Machine-learning estimates, not calculations

surrogate r2SCAN+rVV10 run on cubic Laves phase NdMg₂(111)/monoclinic Ni₃Sn₄(100) finished: work of separation = 2.87 J/m²
surrogate r2SCAN+rVV10 run on hexagonal Cd(0001)/face-centered cubic Ag(100) finished: work of separation = 1.62 J/m²
surrogate r2SCAN+rVV10 run on Fm-3m Ag(100) on Fm-3m Pb(100) finished: work of separation = 1.48 J/m²
surrogate r2SCAN+rVV10 run on cubic Ir(110)/mullite-type Bi₂Al₄O₉(100) (remark: this method failed a lab check: work of separation) finished: work of separation = 0.75 J/m²